# Learned estimates of DFT results for real and hypothetical materials (not calculations)

1. LiCuO in I4/mmm, Ni on Cu's site: ML-r2SCAN with HSE06 band edges (remark: further charges may be stable) acceptor ionization energy (0/-) 2.0 eV
2. CdGeP2 (cadmium germanium diphosphide) in I-42d, O-for-P substitution: ML-r2SCAN with HSE06 band edges (remark: further charges may be stable) acceptor ionization energy (0/-) 0.9 eV
3. GeS2 (germanium(IV) sulfide) in P42/nmc, I-for-S substitution: ML-r2SCAN+rVV10 with HSE06 band edges (remark: further charges may be stable) acceptor ionization energy (0/-) 1.6 eV
4. NaCa4(BO3)3 in Ama2, S on O's site: ML-DD-RSH-CAM (remark: further charges may be stable) acceptor ionization energy (0/-) 7.1 eV
5. Ca3Al2P4 in C2/c, Mg on Al's site: ML-DD-RSH-CAM (remark: further charges may be stable) acceptor ionization energy (0/-) 0.0 eV
6. ordered CdSiAs0.5P1.5 in C2, O-for-P substitution: ML-r2SCAN with HSE06 band edges (remark: further charges may be stable) acceptor ionization energy (0/-) 1.3 eV
7. AgCoZnSiTe4 in I-4, antisite Co on the Zn sublattice: ML-r2SCAN+rVV10 with HSE06 band edges (remark: further charges may be stable) acceptor ionization energy (0/-) 0.8 eV
8. NiTeS in Pmn21, antisite S on the Ni sublattice: ML-r2SCAN with HSE06 band edges (remark: further charges may be stable) acceptor ionization energy (0/-) 0.6 eV
9. C18H16N6 in P21/c, Mo-for-C substitution: ML-r2SCAN with HSE06 band edges (remark: further charges may be stable) acceptor ionization energy (0/-) 2.9 eV
10. Rb2Se2 in P-62m, N on Se's site: ML-r2SCAN+rVV10 with HSE06 band edges (remark: further charges may be stable) acceptor ionization energy (0/-) 1.9 eV
11. SrHfS3 (strontium hafnium sulfide) in Pnma, B-for-Hf substitution: ML-DD-RSH-CAM (remark: further charges may be stable) acceptor ionization energy (0/-) 0.6 eV
12. K2Pb(SO4)2 (lead potassium sulfate) in R-3m, Tl-for-Pb substitution: ML-r2SCAN with HSE06 band edges (remark: further charges may be stable) acceptor ionization energy (0/-) 1.8 eV